Surrogate-model predictions

* 4H-SiC, B at the Si position paired with F at the C position (B_Si–F_C): ML-hybrid DFT (HSE06) (remark: shallow levels aren't counted) transition level above valence band (+2/+1) 1.81 eV
* ferroelectric orthorhombic HfO2, Ti at the Hf position paired with a Hf interstitial (Ti_Hf–Hf_i): ML-estimated hybrid DFT (HSE06) binding energy (positive if they attract) (Ti_Hf(-1) + Hf_i(+3) → Ti_Hf–Hf_i(+2)) 1.81 eV